Surrogate-model predictions

crystal & method & remark & result \\
\hline
B2 HoRh(111) covered by fcc Pb(111) & ML-predicted r2SCAN+rVV10 & - & separation work 2.18 J m-2 \\
scheelite-type CaZnF$_{4}$(001) covered by hexagonal Mg(10-10) & ML-predicted r2SCAN+rVV10 & this method failed a lab check: work of separation & separation work 0.78 J m-2 \\
Fd-3m SrPd2(111) on Pnma SrCaGe(001) & ML-predicted r2SCAN+rVV10 & this method failed a lab check: work of separation & separation work 1.61 J m-2 \\
L21 Co$_{2}$FeAl(111) covered by CsCl-type LiTl(100) & ML-predicted r2SCAN+rVV10 & - & separation work 2.5 J m-2 \\
orthorhombic BaTiO$_{3}$(100) covered by cubic Ba$_{3}$SnO(100) & ML-predicted r2SCAN+rVV10 & this method failed a lab check: work of separation & separation work 2.75 J m-2 \\
hexagonal MoSe$_{2}$(0001) covered by tetragonal W$_{2}$B(001) & ML-predicted r2SCAN+rVV10 & this method failed a lab check: work of separation & separation work 1.7 J m-2 \\
Fm-3m MgO(100) on Pnnm RuAs2(010) & ML-predicted r2SCAN+rVV10 & - & separation work 0.46 J m-2 \\
double perovskite Ca$_{3}$WO$_{6}$(10-1) covered by half-Heusler VFeSb(110) & ML-predicted r2SCAN+rVV10 & - & separation work 2.02 J m-2 \\
orthorhombic BiInO$_{3}$(100) covered by trigonal Co$_{2}$AlSi$_{2}$(11-20) & ML-predicted r2SCAN+rVV10 & this method failed a lab check: work of separation & separation work 1.72 J m-2 \\
P6/mmm YSi2(10-10) on P4/nmm AgLaOS(001) & ML-predicted r2SCAN+rVV10 & this method failed a lab check: work of separation & separation work 1.83 J m-2 \\
tetragonal ZnF$_{2}$(110) covered by fcc Au(110) & ML-predicted r2SCAN+rVV10 & this method failed a lab check: work of separation & separation work 0.54 J m-2 \\
tetragonal CuGaTe$_{2}$(110) covered by tetragonal Mo$_{3}$B$_{2}$(100) & ML-predicted r2SCAN+rVV10 & this method failed a lab check: work of separation & separation work 2.47 J m-2 \\
bcc Nb(110) covered by tetragonal Pd$_{4}$S(001) & ML-predicted r2SCAN+rVV10 & - & separation work 4.39 J m-2 \\
β-WP$_{2}$(010) covered by β′-NbRu(101) & ML-predicted r2SCAN+rVV10 & - & separation work 3.18 J m-2 \\
Ni(001) on an aluminium diboride-type ScB$_{2}$(10−11) substrate & ML-predicted r2SCAN+rVV10 & this method has passed no lab check, and failed one on pairs that react & ideal work of separation (W$_{sep}$) 4.22 J m-2 \\
cubic InAs(100) covered by hexagonal V$_{2}$AlC(0001) & ML-predicted r2SCAN+rVV10 & this method failed a lab check: work of separation & separation work 3.1 J m-2 \\
orthorhombic AlTaO$_{4}$(010) covered by rock-salt LaBi(100) & ML-predicted r2SCAN+rVV10 & this method failed a lab check: work of separation & separation work 1.59 J m-2 \\
hexagonal Zn(0001) covered by hexagonal CrSb(0001) & ML-predicted r2SCAN+rVV10 & - & separation work 1.57 J m-2 \\
tetragonal ZnSnAs$_{2}$(101) covered by orthorhombic SrSn(001) & ML-predicted r2SCAN+rVV10 & this method failed a lab check: work of separation & separation work 0.95 J m-2 \\
trigonal Cs$_{2}$PtC$_{2}$(10-10) covered by orthorhombic Ge$_{2}$ON$_{2}$(100) & ML-predicted r2SCAN+rVV10 & - & separation work 1.09 J m-2 \\
cubic ScPd$_{3}$(100) covered by hexagonal WC(10-10) & ML-predicted r2SCAN+rVV10 & - & separation work 4.6 J m-2 \\
hexagonal C(0001) covered by D03 Fe$_{3}$Al(100) & ML-predicted r2SCAN+rVV10 & - & separation work 1.23 J m-2 \\
tetragonal LaCuOSe(100) covered by hexagonal Mn$_{5}$Ge$_{3}$(10-10) & ML-predicted r2SCAN+rVV10 & this method failed a lab check: work of separation & separation work 1.13 J m-2 \\
trigonal MgI$_{2}$(0001) covered by cubic NaBr(100) & ML-predicted r2SCAN+rVV10 & - & separation work 0.17 J m-2 \\